# Approximate values from a learned model for known or invented materials (not calculations)

ZnInF5 (space group P21/c); ML-r2SCAN+U shifted to the HSE06 gap; refractive index at a wavelength of 589 nm 1.49
C7H3NO6U (space group Pmm2); ML-r2SCAN shifted to the HSE06 gap; refractive index at a wavelength of 589 nm 1.83
Rb$_{3}$PGe$_{2}$O$_{8}$ (space group P$\bar{3}$m1, #164); ML-r2SCAN shifted to the HSE06 gap; refractive index at a wavelength of 589 nm 1.65
In$_{2}$MgSeS$_{3}$ (space group P1, #1); ML-r2SCAN+rVV10 shifted to the HSE06 gap; refractive index at a wavelength of 589 nm 2.46
ordered Sr$_{1.5}$Ca$_{1.5}$GaN$_{3}$ (space group C2/m, #12); ML-r2SCAN shifted to the HSE06 gap; refractive index at a wavelength of 589 nm 2.47
AlCs$_{3}$S$_{3}$ (space group C2/m, #12); ML-r2SCAN+rVV10 shifted to the HSE06 gap; refractive index at a wavelength of 589 nm 1.96
C8H10Mg2N4O10S (space group P-1); ML-r2SCAN+rVV10 shifted to the HSE06 gap; refractive index at a wavelength of 589 nm 1.70
Mg$_{3}$BO$_{5}$H$_{2}$F (space group Pm, #6); ML-r2SCAN+rVV10 shifted to the HSE06 gap; refractive index at a wavelength of 589 nm 1.57
RbHIBr (space group Pm, #6); ML-r2SCAN+rVV10 shifted to the HSE06 gap; refractive index at a wavelength of 589 nm 1.74
La$_{2}$Ca$_{3}$N$_{4}$ (space group C2/m, #12); ML-r2SCAN shifted to the HSE06 gap; refractive index at a wavelength of 589 nm 2.82
C$_{12}$H$_{12}$BrP (space group C2/m, #12); ML-r2SCAN+rVV10 shifted to the HSE06 gap; refractive index at a wavelength of 589 nm 1.90
Bi$_{5}$AgS$_{8}$ (space group P$\bar{4}$2m, #111); ML-r2SCAN+rVV10 shifted to the HSE06 gap; refractive index at a wavelength of 589 nm 3.96
Zn4In2O7 (space group P63/mmc); ML-r2SCAN shifted to the HSE06 gap; refractive index at a wavelength of 589 nm 2.08
Al$_{4}$Gd$_{2}$CaSiO$_{12}$ (space group I4$_{1}$/acd, #142); ML-r2SCAN shifted to the HSE06 gap; refractive index at a wavelength of 589 nm 1.82
Ru$_{3}$TiSb$_{2}$P$_{6}$O$_{24}$ (space group P1, #1); ML-r2SCAN+U shifted to the HSE06 gap; refractive index at a wavelength of 589 nm 2.06
SrMn2O4(O2)2 (space group Cmcm); ML-r2SCAN shifted to the HSE06 gap; refractive index at a wavelength of 589 nm 2.59
MoBi$_{2}$RaO$_{6}$ (space group R3, #146); ML-r2SCAN+U shifted to the HSE06 gap; refractive index at a wavelength of 589 nm 2.55
Pd$_{3}$Zn$_{3}$O$_{4}$F$_{8}$ (space group P$\bar{4}$3m, #215); ML-r2SCAN+U shifted to the HSE06 gap; refractive index at a wavelength of 589 nm 2.49
NiCu$_{4}$HfSr$_{6}$S$_{11}$ (space group Cmc2$_{1}$, #36); ML-r2SCAN+rVV10 shifted to the HSE06 gap; refractive index at a wavelength of 589 nm 2.75
Fe2(AsBr2)3 (space group C2/c); ML-r2SCAN shifted to the HSE06 gap; refractive index at a wavelength of 589 nm 2.66
MnBa$_{2}$Cl$_{6}$ (space group P2$_{1}$/c, #14); ML-r2SCAN+U+rVV10 shifted to the HSE06 gap; refractive index at a wavelength of 589 nm 1.80
HgSrBa$_{2}$S$_{4}$ (space group P2/m, #10); ML-r2SCAN shifted to the HSE06 gap with spin–orbit coupling; refractive index at a wavelength of 589 nm 2.45
Dy3InS6 (space group Pnnm); ML-r2SCAN shifted to the HSE06 gap; refractive index at a wavelength of 589 nm 2.90
SiRuF6 (space group R-3m); ML-r2SCAN shifted to the HSE06 gap; refractive index at a wavelength of 589 nm 1.56